Surrogate-model predictions

Calculations on a pair made of a nitrogen interstitial and a lithium interstitial in monoclinic HfO<sub>2</sub> with surrogate HSE (remark: shallow levels aren't counted) yield a (2+/0) thermodynamic transition level above the valence band edge of 2.24 eV.